* film of tetragonal GeO2(101) on SnO2(100): ML-r2SCAN+rVV10 with HSE06 band edges valence-band offset (GeO2 minus SnO2) 0.48 eV
* BaB2O4 (I422): ML-DFT-HSE06 estimated band gap 6.45 eV
* orthorhombic aluminum tetraoxycarbide (Cmc21, #36), V_O center: ML-r2SCAN with HSE06 band edges (remark: further charges may be stable) (0/−1) level relative to the valence band maximum 5.18 eV
* monoclinic BaB2Se4 (Cc, #9), Rb_Ba center: ML-DFT-HSE06 (remark: further charges may be stable) (0/−1) level relative to the valence band maximum 0.33 eV
* tetragonal NaTl9Te6 (I4/m, #87): ML-DFT-r2SCAN estimated band gap 0.33 eV
* monoclinic lithium titanium phosphate (P21/c, #14): ML-DFT-HSE06 estimated band gap 4.70 eV
* cubic KWF7 (Pa-3, #205): ML-DFT-r2SCAN heat of formation -3.03 eV atom⁻¹
* monoclinic silver metaborate (Cc, #9), Be_B center: ML-DFT-HSE06 (remark: further charges may be stable) (0/−1) level relative to the valence band maximum 0.32 eV
* trigonal ScTiSbO6 (P312, #149): ML-DFT-r2SCAN estimated band gap 3.10 eV
* film of Bi2O2Se(103) on Gd2Ti2O7(100): ML-r2SCAN+rVV10 with HSE06 band edges (remark: 4f levels left out) valence-band offset (Bi2O2Se minus Gd2Ti2O7) 2.03 eV
* orthorhombic Ca3MgTe4 (Cmmm, #65), (011) slab: ML-r2SCAN+rVV10 surface energy σ 0.50 J m-2
* monoclinic NiHgZnTe3 (P21/m, #11): ML-r2SCAN+rVV10 heat of formation -0.18 eV atom⁻¹
* rhombohedral Y4Mn3ScFe12 (R-3m, #166): ML-r2SCAN+U (remark: without LO-TO splitting) maximum zone-center phonon frequency (no LO-TO splitting) 312 1/cm
* amorphous silicon-carbon-hydrogen (26 at.% Si, 60 at.% C and 14 at.% H, density 1.979 g/cm³): ML-r2SCAN+rVV10 (remark: a learned potential made the glass) elastic modulus (E) 128 GPa
* Ce3CuSnS7 (P63): ML-DFT-r2SCAN electron effective mass 15.7 m0
* interface of β-In0.5Al1.5O3 with β-In0.25Al0.75GaO3 grown on β-Ga2O3(−201): an ML model of a dielectric-dependent hybrid + SOC (remark: this method failed a lab check) conduction-band offset (β-Al0.75In0.25GaO3 minus β-Al1.5In0.5O3) -0.49 eV
* InTaO4 (P2/c), W on Ta's site: ML-DD-RSH-CAM (remark: further charges may be stable) (+1/0) level relative to the valence band maximum 4.48 eV
* Cd0.5Mg0.5S0.9375Se0.0625/GaAs on AlAs0.0625P0.9375(001): ML-HSE06 + SOC (remark: this method failed a lab check) conduction-band offset (GaAs minus Cd0.5Mg0.5S0.9375Se0.0625) 0.29 eV
* orthorhombic Ge11S14 (Amm2, #38): ML-DFT-r2SCAN directionally averaged lattice thermal conductivity κl at room temperature for a monoisotopic composition (Peierls–Boltzmann equation, r2SCAN) 1.91 W/(m·K)
* hexagonal LiV3O6(PoO3)2 (P63, #173): ML-DFT-HSE06 estimated band gap 3.87 eV
* Ba2Ag2S3 (P21), (001) surface: ML-DFT-r2SCAN ionisation energy 4.32 eV
* Fm-3m CsF(100) on R-3m NaN3(01-12): ML-r2SCAN+rVV10 with HSE06 band edges valence-band offset (CsF minus NaN3) -1.79 eV
* interface of GaAs with InAs grown on InP(001): ML-HSE06 + SOC (remark: this method failed a lab check) conduction-band offset (InAs minus GaAs) -0.39 eV
* amorphous B61Mo39 oxide: ML-r2SCAN+rVV10 (remark: a learned potential made the glass) formation energy E_f -2.38 eV atom⁻¹
* amorphous zirconium boron oxynitride (B/(Zr+B) = 0.36, N/(N+O) = 0.4): ML-r2SCAN+rVV10 (remark: a learned potential made the glass) formation energy E_f -2.48 eV atom⁻¹
* trigonal SrGa2Te2S2 (P-3m1, #164): ML-r2SCAN+rVV10 shear modulus 15.5 GPa
* two-layer CoI3: ML-r2SCAN+rVV10 (remark: this method failed a lab check) interfacial work of separation 0.242 J m-2
* tetragonal MnVO (P4/nmm, #129): ML-DFT-PBEsol shear modulus 103 GPa
* hexagonal K3BaSi8 (P6/mmm, #191): ML-DFT-r2SCAN ρ(300 K) 34.2 μΩ·cm
* tetragonal Mn3Rh7 (I4/mmm, #139): ML-DFT-r2SCAN shear modulus 114 GPa
* amorphous Ga40S15Te23As22: ML-DFT-r2SCAN (remark: a learned potential made the glass) static relative permittivity εr 15.0
* Sc9GeAsC (Pm-3m): ML-DFT-r2SCAN (remark: without LO-TO splitting) maximum zone-center phonon frequency (no LO-TO splitting) 387 1/cm